ML-r²SCAN+U and HSE06 gives MnGa2TiO6 in R3 a static dielectric constant κ of 20.5. ML-r²SCAN and r²SCAN+rVV10 gives C6H14N8O4 in P2_1/c a static dielectric constant κ of 4.38. ML-r2SCAN meta-GGA predicts that Sr2MoO5 in P4mm has a static dielectric constant κ of 11.0. ML-r²SCAN and r²SCAN+rVV10 predicts that Bi2NdS3Te3Y in P2_1/m has a static dielectric constant κ of 30.6. ML-HSEsol predicts that KPZn in P4/nmm has a static dielectric constant κ of 11.7. ML-r2SCAN meta-GGA predicts that Bi2O2Se3Sr2 in I4_1cd has a static dielectric constant κ of 71. ML-r²SCAN and r²SCAN+rVV10 gives zinc indium selenide in Fd-3m a static dielectric constant κ of 14.5. ML-r2SCAN meta-GGA predicts that zinc silicon nitride in P3m1 has a static dielectric constant κ of 20.0. ML-r²SCAN and HSE06 gives RhSb3Se6 in R-3 a static dielectric constant κ of 36.0. ML-r2SCAN meta-GGA gives iron orthoniobate in P2_1/c a static dielectric constant κ of 104. ML-r2SCAN meta-GGA gives CdCsGa2SmTe6 in Cmcm a static dielectric constant κ of 12.3. ML-r2SCAN meta-GGA gives BeCd6O17V4 in R-3m a static dielectric constant κ of 12.4. ML-r²SCANh gives Mg2S4SeZn3 in Imm2 a static dielectric constant κ of 7.4. ML-r2SCAN meta-GGA gives CrO6Y3 in Cmc2_1 a static dielectric constant κ of 14.1. ML-r²SCAN and r²SCAN+rVV10 gives BiGaKSb3 in Pnma a static dielectric constant κ of 19.9. ML-r²SCAN+U predicts that Mg2Mn3O8 in Pmna has a static dielectric constant κ of 12.2.